Every entry in this file is a machine-learned estimate of what the listed functional would return, not a calculated or measured result. Some random noise has been added.

Result for a film of Tl(0001) on rock salt-type TiC(001) with O at 3/4 monolayer coverage at the interface (remark: not checked against measurements), ML-r2SCAN level, relaxed separation energy per unit area: 0.4 J/m2.
The relaxed work of separation (cost per unit area of detaching the film, with the impurity on the more favourable face) for the Ta(110)/Ti-ended Ti2AlN(0001) (211 MAX structure) interface after the addition of an amount of S equivalent to 2/3 ML (remark: not checked against measurements), according to ML-r2SCAN, is about 2.3 J/m2.
Note on RuAl(110) on tungsten carbide-type MoC(10-10) with Ti at a coverage of 0.67 ML trapped beneath the film (remark: this method has passed no lab check, and failed one on pairs that react): relaxed separation work with ML-r2SCAN+rVV10 is about 4.9 J/m2.
Modelling the Zn(0001)/scheelite-type SrMoO4(001) junction incorporating Mg at a dose of 5.7e14 cm^-2 (remark: this method failed a lab check: a work of adhesion's change between two substrates) with ML-r2SCAN+rVV10, one finds that the work of adhesion (energy per area to part the interface into relaxed surfaces, leaving the impurity where the energy is lower) is 1.0 J/m2.
Using ML-r2SCAN+rVV10, we find that the interfacial work of separation for a layer of Pb(111) on a substrate of ZrO2(-111) (baddeleyite structure) with Ti at an areal density of 3.0 nm^-2 sandwiched between them (remark: this method failed a lab check: a work of adhesion's change between two substrates) is about 1.06 J/m².
The table lists the ML-r2SCAN relaxed interfacial work of separation for Pt(001) deposited over P impurities at 1.2e15 cm⁻² on KCl(110) (rock salt structure) (remark: not checked against measurements) as about 0.24 J/m².
[ML-r2SCAN+rVV10] The work of separation (relaxed, with the impurity staying on whichever surface gives the lower energy) for the Co(0001)/La2SiO5(100) (X1 oxyorthosilicate structure) boundary decorated with H impurities at 4.8e14 cm⁻² (remark: this method failed a lab check: a work of adhesion's change between two substrates) is 0.9 J/m².
The predicted relaxed work of separation (cost per unit area of detaching the film, with the impurity on the more favourable face) for the Co(0001)/PdCoO2(01-12) (delafossite structure) interface with F at 7.3 atoms per nm² (remark: not checked against measurements), using ML-r2SCAN, is about 0.43 J/m2.
